Compound; Space group; Method; Cohesive energy [eV/atom]
Mg3SSe2; No. 71; ML-r²SCAN+rVV10; 3.9
Cu2Si; C2/c; ML-r2SCAN meta-GGA; 4.1
BaPdZrTe3; P21/m; ML-r²SCAN+rVV10; 4.6
intermetallic La3Rh3Ga; No. 63; ML-r2SCAN meta-GGA; 5.2
CaRuSb2Te6; No. 26; ML-r²SCAN+rVV10; 3.4
Ba2ZnSi (barium zinc silicide); No. 11; ML-r2SCAN meta-GGA; 2.9
intermetallic Sc3TiNi3Sn; No. 166; ML-r2SCAN meta-GGA; 4.7
Al2OTe2; No. 36; ML-r²SCAN+rVV10; 4.3
Fr2CaBr2Cl2; I4/mmm; ML-r²SCAN+rVV10; 3.7
Cd2S2Te3Zn3; No. 36; ML-r2SCAN meta-GGA; 2.6
InF4 (indium fluoride); No. 134; ML-r²SCAN+rVV10; 3.4
intermetallic Ta2Zr2Co2In5; No. 10; ML-r2SCAN meta-GGA; 4.7